compound  symmetry  case  functional  VBM depth below vacuum [eV]
monoclinic BGaO$_3$(110)  C2/c  from the bulk band edges  ML-DFT-r2SCAN  8.27